ML estimates for real and hypothetical materials (not first-principles results)

Ni$_{31}$ZnO$_{32}$ [Pm-3m]
functional: ML-DFT (r2SCAN)
bulk elastic modulus: 219 GPa

hexagonal WB$_{2}$(10-12) contact to cubic KHgF$_{3}$(100)
functional: ML-r2SCAN+rVV10 with HSE06 band edges
remark: this method failed a lab check
electron Schottky barrier: 0.11 eV

Sr2ZnBi2 [Cmc21]
functional: ML-r2SCAN+rVV10
E$_{form}$: -0.84 eV atom⁻¹

(010) Sc$_{3}$Cu$_{2}$Ga$_{3}$ surface [Cmcm]
functional: ML-RPBE
ΔE_C (RPBE): 1.78 eV

Cd$_{3}$MgTe$_{4}$ [Pmm2]
functional: ML-DFT (r2SCAN)
modulus of rigidity (G): 13.7 GPa

PdPbGe [P2$_{1}$3]
functional: ML-DFT (r2SCAN)
E$_{form}$: -0.15 eV atom⁻¹

BeGaBO4 [R-3]
functional: ML-r2SCAN+rVV10
m$_{h}$: 4.8 m_0

Cu(001) on HfGeO4(001) (scheelite structure)
functional: ML-r2SCAN+rVV10 with HSE06 band edges
electron Schottky barrier: 1.74 eV

Li5RaF8 [Cmmm]
functional: ML-r2SCAN+U
remark: without LO-TO splitting
highest phonon wavenumber at q = 0 (without LO–TO splitting): 497 1/cm

Fd-3m SrPd2(110) on P-4m2 CdZnTe2(100) [zincblende (110)]
functional: ML-r2SCAN+rVV10 with HSE06 band edges
remark: this method failed a lab check
electron Schottky barrier: 0.72 eV

N$_{2}$Rb(CO$_{3}$)$_{2}$ [I4/mmm]
functional: ML-hybrid DFT (HSE06)
predicted E$_{g}$: 2.95 eV

W4FeB3 [I4/mcm], (101) surface
functional: ML-DFT (r2SCAN)
work function Φ: 4.60 eV